According to ML-r2SCAN meta-GGA, Ba3Sr2Pb3 (space group Immm, no. 71) has a second-order elastic constant C33 of 46 GPa.
At the ML-r2SCAN meta-GGA level, Ni2TiRh4 (space group Immm, no. 71) shows a maximum Drude plasma frequency of 4.53 eV.
According to ML-r2SCAN meta-GGA, Ba2SrGe3O9 (space group P21) has a highest longitudinal piezoelectric charge constant d of 2.1 pC/N.
At the ML-r2SCAN meta-GGA level, HfSc7 (space group I4/mmm, no. 139) shows a K/μ of 1.82.